Neural-network predictions for materials that may not exist (not first-principles results)

1. CaTiO3(010) [Pnma]/RbLuO2(10-14) [R-3m] stack: ML-r²SCAN+rVV10 with HSE06 band edges valence offset (film less substrate) 0.12 eV